These calculated values have been blurred a little, so none is exact

{"compound": "monoclinic ZrO2", "system": "C on O's site next to Sr on Zr's site", "method": "approximate HSE06", "binding energy of the complex formed via C_O(+1) + Sr_Zr(-2) → C_O–Sr_Zr(-1) [eV]": 0.78}
{"compound": "diamond cubic Si", "system": "As on Si's site next to P on Si's site", "method": "approximate HSE06", "+2/+1 ionization level above the VBM [eV]": -0.09}
{"compound": "HfO2", "space_group": "Pca21", "system": "nearest-neighbour pair of an interstitial H atom and one Sr atom in place of a host Hf atom", "method": "approximate HSE06", "binding energy of the pair in charge state -1 [eV]": 0.79}
{"compound": "theta-Al2O3", "space_group": "C2/m", "system": "nearest-neighbor pair of an O vacancy and a vacancy on the Al site", "method": "approximate HSE06", "position of the +1/0 level above the VBM [eV]": 0.93}